Neural-network predictions for materials that may not exist (not first-principles results)

ML-r2SCAN run on Zr6Ti3Nb10N20 (space group Cmc21), neutral vacancy on the N sublattice, N-rich chemical potentials finished: formation energy = 1.6 eV
ML-r2SCAN run on Ni2Th13O24 (space group P4/mmm), neutral vacancy on the O sublattice, O-rich chemical potentials finished: formation energy = 6.4 eV